| Compound | Theory | Remark | Result |
|---|---|---|---|
| a-Ag₁₂Se₉Te₄₆S₃₃ | ML-r2SCAN+rVV10 | a learned potential made the glass | modulus of elasticity in tension 23 GPa |
| GaN/In₀.₀₆₂₅Al₀.₂₅Ga₀.₆₈₇₅N grown on AlN(101̄0) | ML-HSE06 + spin-orbit coupling | this method failed a lab check | valence-band offset (GaN minus In₀.₀₆₂₅Al₀.₂₅Ga₀.₆₈₇₅N) 0.1 eV |